# Values estimated by a neural network for known or invented materials

ML-DFT (r2SCAN) run on Fe3MoSc2 (#166) finished: mean linear thermal expansion at 300 K = 9.0 ppm/K